{"formula": "Mo2SrO4", "sg": "P1", "xc": "ML-DD-RSH-CAM", "estimated band gap [eV]": 2.33}
{"formula": "BaUO8Te2", "sg": "C2/m", "xc": "ML-HSE06", "estimated band gap [eV]": 3.87}
{"formula": "BeCs4Sb2", "sg": "R-3m", "xc": "ML-HSE06", "estimated band gap [eV]": 1.62}
{"formula": "C11H12Br2N2Ru", "sg": "P-1", "xc": "ML-HSE06", "estimated band gap [eV]": 3.30}
{"formula": "Sc4Cs2O7", "sg": "P-31m", "xc": "ML-HSE06", "estimated band gap [eV]": 5.10}
{"formula": "AgHg2I3", "sg": "C2/m", "xc": "ML-HSE06", "estimated band gap [eV]": 2.36}
{"formula": "VLi2NaO4", "sg": "I-42m", "xc": "ML-HSE06", "estimated band gap [eV]": 5.55}
{"formula": "ScHgIO6", "sg": "P-31c", "xc": "ML-HSE06", "estimated band gap [eV]": 2.61}
{"formula": "Co3Ta3As4", "sg": "I-43d", "xc": "ML-G0W0 with spin-orbit coupling", "estimated band gap [eV]": 0.80}
{"formula": "InAu2Y", "sg": "P6_3/mmc", "xc": "ML-HSE06", "estimated band gap [eV]": 0.00}
{"formula": "Ca4SiO6", "sg": "R-3c", "xc": "ML-HSE06", "estimated band gap [eV]": 5.81}
{"formula": "V3NiHgPd9Se14", "sg": "P-43m", "xc": "ML-HSE06", "estimated band gap [eV]": 0.00}